{"compound": "BaPr21Sb7SeO21", "space_group": "P4/mnc", "method": "ML-r²SCAN+rVV10", "bulk modulus K [GPa]": 89}
{"compound": "monoclinic MoTe2 (001) on tetragonal AlInP2 (001) [zincblende (100)], fit 2", "method": "ML-r²SCAN+rVV10", "remark": "this method failed a lab check", "W_sep [J/m²]": 0.39}
{"compound": "VPt2Al3", "space_group": "R-3m", "method": "ML-r²SCAN", "elastic shear modulus [GPa]": 84}
{"compound": "amorphous Se59Y41 oxide", "method": "an ML model of a learned potential", "mass density [g/cc]": 4.19}
{"compound": "Fe(NO3)3", "space_group": "C2/m", "method": "ML-HSE06", "predicted E_gap [eV]": 3.72}
{"compound": "InP/Zn0.3125Cd0.375Mg0.3125S0.6875Se0.3125 on GaSb(001)", "method": "ML-HSE06 + spin-orbit coupling", "remark": "this method failed a lab check", "ΔE_c (Zn0.3125Cd0.375Mg0.3125S0.6875Se0.3125 relative to InP) [eV]": 0.33}
{"compound": "Tc2Ge", "space_group": "I4/mmm", "system": "(1 1 0) surface plane", "method": "ML-r²SCAN", "surface energy per unit area [J/m²]": 1.85}
{"compound": "Ta2O5 (110) covered by Ca (111)", "method": "ML-r²SCAN+rVV10 with HSE06 band edges", "electron Schottky barrier [eV]": 0.53}
{"compound": "KDyCdTe3", "space_group": "Cmcm", "method": "ML-r²SCAN and r²SCAN+rVV10", "static dielectric constant κ": 12.9}
{"compound": "BiZrSbO6", "space_group": "P-31c", "system": "substitutional yttrium impurity at the antimony site", "method": "ML-HSE06", "remark": "further charges may be stable", "acceptor level (−1/0) above E_v [eV]": 0.09}
{"compound": "BaSr2O3", "space_group": "Immm", "system": "substitutional fluorine impurity at the oxygen site, optimal growth conditions for forming the defect", "method": "ML-r²SCAN with HSE06 band edges", "remark": "further charges may be stable", "defect formation energy E^f for a mid-gap Fermi level [eV]": -0.96}
{"compound": "iridium triselenide (IrSe3)", "space_group": "P21/m", "system": "(1 0 -1) surface plane", "method": "an ML model of the study of adsorption in HSE06 (starting from r²SCAN's structures)", "ΔE_H* (HSE06) [eV]": -0.32}